{"formula": "a-SiO2/a-HfO2 heterostructure with a ternary oxide interlayer of 75 cation% Li and 25 cation% Ho", "xc": "ML-r²SCAN", "remark": "a learned potential made the glass; this method failed a lab check; the HfO2 is largely crystalline", "threshold voltage shift [V]": -0.76}
{"formula": "Sr2CaCdH4Cl4O4", "sg": "P3m1", "xc": "ML-HSE06", "predicted bandgap energy [eV]": 5.3}
{"formula": "Ta3Tl3Se4S8", "sg": "I-4m2", "xc": "ML-r²SCANh", "εs": 15}
{"formula": "a-SiO2/a-HfO2 heterostructure with a ternary oxide interlayer of 75 cation% Li and 25 cation% Sn", "xc": "ML-r²SCAN", "remark": "a learned potential made the glass; this method failed a lab check; the HfO2 is largely crystalline", "threshold voltage shift [V]": -0.71}